Machine-learning estimates, not calculations

* Fm-3m LiF(100) on R3m InSe(0001): estimated r2SCAN+rVV10 ideal work of separation 0.22 J m-2
* Th(111) [Fm-3m]/InS(101) [Pnnm] stack: estimated r2SCAN+rVV10 (remark: this method failed a lab check: work of separation) ideal work of separation 2.15 J m-2
* YB4(100) [P4/mbm]/RuAl2(001) [Fddd] stack: estimated r2SCAN+rVV10 (remark: this method failed a lab check: work of separation) ideal work of separation 2.37 J m-2
* Nb2GaC(0001) [P63/mmc]/BaMg2Sb2(0001) [P-3m1] stack: estimated r2SCAN+rVV10 (remark: this method failed a lab check: work of separation) ideal work of separation 2.23 J m-2